Estimated by a model fitted to DFT

rhombohedral YOF, Zrᵢ migration, net charge +4 by surrogate r²SCAN → migration barrier 2.14 eV
zincblende BAs, Re_B-Re_B complex by ML-estimated HSE06 → E_bind (positive means attraction) for Fermi level at the valence band maximum -0.9 eV